{"compound": "SrNi₅P₂", "space_group": "Immm", "method": "ML-r2SCAN", "bulk modulus −V(∂P/∂V) [GPa]": 129}
{"compound": "antimony tetroxide", "space_group": "C2", "method": "ML-r2SCAN", "bulk modulus −V(∂P/∂V) [GPa]": 79}
{"compound": "MnCuAuGe", "space_group": "F-43m", "method": "ML-r2SCAN", "bulk modulus −V(∂P/∂V) [GPa]": 119}
{"compound": "InTiGe", "space_group": "P4/nmm", "method": "ML-r2SCAN", "bulk modulus −V(∂P/∂V) [GPa]": 82}
{"compound": "Mn₃ZrRh₄", "space_group": "P4/mmm", "method": "ML-r2SCAN", "bulk modulus −V(∂P/∂V) [GPa]": 178}
{"compound": "InGa₇O₁₂", "space_group": "P-1", "method": "ML-r2SCAN", "bulk modulus −V(∂P/∂V) [GPa]": 175}
{"compound": "Cr₃AuCI₃", "space_group": "P2₁/m", "method": "ML-r2SCAN", "bulk modulus −V(∂P/∂V) [GPa]": 21}
{"compound": "Fr4Zr2Ge3O12", "space_group": "R-3c", "method": "ML-r2SCAN", "bulk modulus −V(∂P/∂V) [GPa]": 86}
{"compound": "Na3Li9Al2As6", "space_group": "P1", "method": "ML-r2SCAN", "bulk modulus −V(∂P/∂V) [GPa]": 37}
{"compound": "Ti₂IrNi₉", "space_group": "P4/mmm", "method": "ML-r2SCAN", "bulk modulus −V(∂P/∂V) [GPa]": 223}
{"compound": "Mg₂PdSn", "space_group": "P-43m", "method": "ML-r2SCAN", "bulk modulus −V(∂P/∂V) [GPa]": 77}
{"compound": "Y6NbVSe6S8", "space_group": "Cmm2", "method": "ML-r2SCAN", "bulk modulus −V(∂P/∂V) [GPa]": 55}
{"compound": "Cs₆OBr₄", "space_group": "R-3c", "method": "ML-r²SCAN+rVV10", "bulk modulus −V(∂P/∂V) [GPa]": 13}
{"compound": "Sr2In2Si2H3", "space_group": "P-1", "method": "ML-r2SCAN", "bulk modulus −V(∂P/∂V) [GPa]": 38}
{"compound": "SrCaAg", "space_group": "Pnma", "method": "ML-r2SCAN", "bulk modulus −V(∂P/∂V) [GPa]": 24}
{"compound": "Mg₆AlSi", "space_group": "Pmm2", "method": "ML-r2SCAN", "bulk modulus −V(∂P/∂V) [GPa]": 49}
{"compound": "Ge₁₁Mo₇PtO₄₅", "space_group": "P2/c", "method": "ML-r2SCAN", "bulk modulus −V(∂P/∂V) [GPa]": 135}
{"compound": "NiPd6Rh2", "space_group": "Fmmm", "method": "ML-r2SCAN", "bulk modulus −V(∂P/∂V) [GPa]": 192}
{"compound": "Sr₂SnGe₃", "space_group": "Cm", "method": "ML-r2SCAN", "bulk modulus −V(∂P/∂V) [GPa]": 43}
{"compound": "MoGa2In2", "space_group": "P-3m1", "method": "ML-r2SCAN", "bulk modulus −V(∂P/∂V) [GPa]": 82}
{"compound": "CaAlSi3H5", "space_group": "P1", "method": "ML-r2SCAN", "bulk modulus −V(∂P/∂V) [GPa]": 34}
{"compound": "Y₂MgZn₆", "space_group": "P-3m1", "method": "ML-r2SCAN", "bulk modulus −V(∂P/∂V) [GPa]": 73}
{"compound": "Zr8PdZn3", "space_group": "Cmcm", "method": "ML-r2SCAN", "bulk modulus −V(∂P/∂V) [GPa]": 108}
{"compound": "Ba₄NaBi₂SN", "space_group": "P4/mmm", "method": "ML-r²SCAN+rVV10", "bulk modulus −V(∂P/∂V) [GPa]": 34}